Neither calculated nor measured, every value below is a machine-learned model's estimate of what the named method would find. Some random noise has been added.

For substitutional Au on the Zn site and a single O interstitial on neighbouring sites in zinc-blende ZnTe, we find the surrogate HSE06 binding energy (energy released when two neutral defects form a neutral pair) to be 0.6 eV.
Density functional theory with surrogate HSE06 puts the binding energy for the S_O substitutional defect adjacent to an interstitial Ta atom in anatase TiO2 (remark: all defects neutral) at 0.18 eV.
Surrogate HSE06 predicts the pair binding strength (energy by which the neutral pair lies below its separate neutral constituents) for 3C-SiC with one Au atom in place of a host Si atom sitting right next to Hf substituting for Si to be 0.3 eV.
Property: binding energy (energy released when two neutral defects form a neutral pair); system: the 1NN complex of the Ag interstitial with As substituting for O in SiO2 (P3221); surrogate HSE06 value: 4.50 eV.
Surrogate HSE06 | Br at a site normally held by N paired with substitutional Br on the N site at nearest-neighbour distance in GaN (P63mc) | pair binding energy (neutral charge states, negative if unbound) | -0.1 eV
